Output of a DFT surrogate

According to ML-r2SCAN, Mg₇Pt₂₁Si₈SnZr in #8 has an electrical resistivity at 300 K of 40.1 μΩ·cm.
At the ML-r2SCAN+rVV10 with HSE06 band edges level, the ZrOS (100)/cubic C (111) heterojunction shows a valence-band edge of the film above that of the substrate of -0.67 eV.
According to ML-r2SCAN, a neutral Pt vacancy in LaPdPt2 in R-3m (Pt-rich) has an E_form of 1.70 eV.
According to ML-r2SCAN+rVV10 with HSE06 band edges, Fm-3m InTe(111) on P4/nmm BaHI(001) (remark: this method failed a lab check) has an n-type Schottky barrier of 1.65 eV.
According to ML-r2SCAN with HSE06's shift, amorphous Cu71Si29 oxide (remark: a learned potential made the glass; this method failed a lab check) has a predicted optical band gap (Tauc) of 3.68 eV.
At the ML-r2SCAN with hybrid band edges level, the 4H-SiC–amorphous Al₀.₉Ba₀.₁O₁.₄₅ interface (remark: a learned potential made the glass; this method failed a lab check) shows a conduction-band edge of the insulator above that of the semiconductor of 0.97 eV.
According to ML-r2SCAN+rVV10, the (001) Hg₂In₂Te₅ surface in #5 has an ionization potential (IP) of 5.36 eV.
At the ML-r2SCAN+rVV10 with HSE06 band edges level, PtS₂ monolayer on a PdBi₂ electrode (remark: this method failed a lab check) shows an n-type Schottky barrier of 0.61 eV.
According to ML-r2SCAN with HSE06 band edges, the AlGaN₂ (10-10)/TaN interface (remark: this method failed a lab check) has an n-type Schottky barrier of 1.41 eV.
According to ML-RPBE, the (110) In₃La₂Rh surface in #25 has an E_ad of O using RPBE of -1.47 eV.
According to ML-r2SCAN, Ag₉La₂Sc in #166 has a modulus of rigidity of 19.5 GPa.
At the ML-r2SCAN level, Mg₈Pd₂Rh in #12 shows a ħω_p of 5.45 eV.
According to ML-r2SCAN+rVV10 with HSE06 band edges, monolayer Sb2Te3 on Ti2CCl2 (remark: this method failed a lab check) has an n-type Schottky barrier of 0.23 eV.
According to ML-r2SCAN+rVV10, LiTmZrSe4 in P4122 has a modulus of rigidity of 20.8 GPa.
According to ML-PBEsol, the (110) Hf₂InPt₂Sb surface in #122 has an E_surf of 1.91 J m⁻².
According to ML-r2SCAN, the (210) NbTa₂Ti₅ surface in #42 has an E_vac − E_F of 3.89 eV.